Surrogate-model predictions

| Crystal | Method | Remark | Work of interfacial separation [J m⁻²] |
|---|---|---|---|
| Nb3Au(111) [Pm-3n] grown on HfO2(101) [P42/nmc] | ML-predicted r2SCAN+rVV10 | this method failed a lab check: work of separation | 2.2 |
| La(0001) [P63/mmc] grown on Rh(100) [Fm-3m] | ML-predicted r2SCAN+rVV10 | - | 4.5 |
| Fm-3m DyH2(110) on Fd-3m LuIr2(110) | ML-predicted r2SCAN+rVV10 | - | 3.1 |
| Pb2ZrTiO6(100) [I4mm] [perovskite (110)] grown on PbS(110) [Fm-3m] | ML-predicted r2SCAN+rVV10 | - | 1 |
| WS2(0001) [P63/mmc] grown on Zn2PN3(100) [Cmc21] | ML-predicted r2SCAN+rVV10 | - | 0.4 |
| Pd2Si(10-10) [P-62m] grown on V3B4(112) [Immm] | ML-predicted r2SCAN+rVV10 | - | 3.2 |
| Pm-3m SrMg(100) on Pca21 PtGeSe(010) | ML-predicted r2SCAN+rVV10 | this method failed a lab check: work of separation | 2 |
| NbIr(100) [P4/mmm] grown on Ta(110) [Im-3m] | ML-predicted r2SCAN+rVV10 | - | 5.7 |
| RbHoO2(0001) [R-3m] grown on LaOBr(001) [P4/nmm] | ML-predicted r2SCAN+rVV10 | - | 0.2 |
| I41/amd Sn(100) on Pnma NdBO3(011) | ML-predicted r2SCAN+rVV10 | this method failed a lab check: work of separation | 0.6 |
| Ni2In3(01-11) [P-3m1] grown on Dy(10-10) [P63/mmc] | ML-predicted r2SCAN+rVV10 | - | 2.5 |
| CdP2(100) [Pna21] grown on Sr2Si(001) [Pnma] | ML-predicted r2SCAN+rVV10 | - | 1.1 |
| SnF4(001) [I4/mmm] grown on Cu2S(101) [P43212] | ML-predicted r2SCAN+rVV10 | - | 0.4 |
| Fm-3m Pt(111) on Fd-3m HfW2(100) | ML-predicted r2SCAN+rVV10 | - | 6.4 |
| AlN(10-10) [P63mc] grown on Ca4P2O(001) [I4/mmm] | ML-predicted r2SCAN+rVV10 | - | 1.2 |
| I4/mmm Ca4P2O(001) on Fm-3m KCl(110) | ML-predicted r2SCAN+rVV10 | - | 0.5 |